Surrogate-model predictions

[ML-predicted HSE06] silicon, nearest-neighbor pair of a Cr_i interstitial and a cobalt atom at an interstitial site (remark: shallow levels aren't counted): +1/0 transition level relative to the CBM (downward) = 0 eV
[estimated HSE06] HfZrO4 (Pc), complex of Mn on the Zr site and substitutional Sb on the Zr sublattice, an ordered alloy (remark: shallow levels aren't counted): +3/+2 ionization level above the VBM = 0.49 eV